These notes report only estimates from a machine-learned model of what the named methods would give, not calculations or measurements. Some random noise has been added.

The ML-predicted HSE06 number for the binding energy (positive if they attract) (between neutral defects) of the scandium–zirconium complex (Sc_{Sn}–Zr_{Sn}) in α-stannous oxide is 0.30 eV.
The ML-predicted HSE06 result for the binding energy (neutral pair from neutral constituents, positive if bound) of the Ta–H complex (Ta_{i}–H_{i}) in 3C-carborundum is 2.1 eV.
ML-predicted HSE06 puts the binding energy of the complex (neutral pair from neutral constituents, isolated defects minus complex) for a manganese–carbon defect pair (Mn_Zr–C_O) in monoclinic zirconia at 2.6 eV.
Property: binding energy (positive if they attract) (between neutral defects); system: Hf at an interstitial site next to a substitutional Y impurity in diamond cubic Si (Fd3̄m); ML-predicted HSE06 value: 2.6 eV.
The ML-predicted HSE06 data give the interstitial-to-cluster binding energy for the As2V complex in diamond-cubic germanium (Fd$\bar{3}$m) after capturing an extra Na atom between lattice sites (remark: all defects neutral) as about 1.50 eV.
ML-predicted r2SCAN | one Au atom in an interstitial position at an interface site in the ScRh/Si(100) stack (remark: an idealized interface) | best-site segregation energy (interface minus semiconductor interior) | about -2.7 eV
The ML-predicted r2SCAN number for the bulk-to-interface transfer energy (dopant energy at the best interface site minus that in the semiconductor) of C occupying one Si site at the interface of Yb₃Ge₅ on Si(111) (remark: an idealized interface) is -0.5 eV.
For the Sb-P pair (Sb(O)–P(O)) in tetragonal SnO, the ML-predicted HSE06 pair binding energy for neutral defects (> 0 is attractive) is 0.8 eV.
Going by ML-predicted HSE06, the binding energy (positive if they attract) (between neutral defects) for the (H_As + Cd_Al) complex in AlAs (aluminum arsenide) should be 1.4 eV.
We consider Zn on a host lattice site at the boundary between SiGe(100) and a film of ScGe (remark: an idealized interface), for which the ML-predicted r2SCAN bulk-to-interface segregation energy is -2.0 eV.
Note on the P_Si substitutional defect at the interface between Hf₅Si₃ and Si(111) (remark: an idealized interface): best-site segregation energy with ML-predicted r2SCAN is -1.4 eV.
The relaxed adhesion energy (work per area to split the interface, minimized over which surface keeps the impurity) for the In(101)/TaN(110) (rock salt structure) interface with 9.2e14 F atoms per square centimetre (remark: not checked against measurements), according to ML-predicted r2SCAN, is 0.14 J/m².
According to ML-predicted HSE06, the association energy (energy released on pairing, with all species neutral) for the Ag-on-Te substitution directly beside Sb occupying one Mo site in 1L MoTe₂ equals 1.7 eV.
Question: For the C_i defect at the boundary between Si(110) and a film of PtSn₄ (remark: an idealized interface), what is the solute segregation energy (energy with the dopant at its preferred interface site less that with it in the semiconductor) in ML-predicted r2SCAN? Answer: -2.1 eV.
The value we adopt for the ML-predicted HSE06 binding energy of the complex (neutral defects, positive means attraction) of a defect pair of the ruthenium interstitial and an arsenic-for-selenium substitution in cubic zinc selenide is about 2.5 eV.
ML-predicted HSE06 predicts the Eb (isolated defects minus complex) for neutral pair from neutral constituents for Na on Ge's site next to Re on Ge's site in diamond-cubic Ge (Fd-3m) to be 1.9 eV.
The ML-predicted HSE06 binding energy (positive if bound) for neutral pair from neutral constituents for a defect pair of a Si-on-O substitution and a Cr interstitial in rutile (TiO2) is about 1.0 eV.
Next is a Na-on-Ga substitution adjacent to the Li interstitial (Na_Ga–Liᵢ) in monoclinic gallium sesquioxide, where ML-predicted HSE06 puts the pair binding energy (neutral defects, isolated defects minus complex) at 4.6 eV.
